Machine-learning estimates, not calculations

Formula	Theory	Work of separation [J/m²]
BaNb4O6(001) covered by body-centered cubic W(100)	ML-estimated r²SCAN+rVV10	2.64